Estimated by a model fitted to DFT

Within ML-predicted r2SCAN, vanadium diffusing interstitially in GaAs (net charge 0) is found to have a migration barrier of 1.15 eV.
Diffusing Ti interstitials with charge 0 in wurtzite GaN was studied in ML-estimated HSE06, where its migration barrier equals 1.85 eV.
Zn replacing an In atom paired with a V_In vacancy in bixbyite In2O3 (Ia-3) was studied in ML-estimated HSE06, where its binding energy for Zn_In(+1) + v_In(+1) → Zn_In–v_In(+2) equals 1.36 eV.
Within ML-r2SCAN, As migration by the interstitial mechanism in Y3Al5O12 (Ia-3d) (garnet, charge -1) is found to have an energy barrier for diffusion (excluding formation) of 0.74 eV.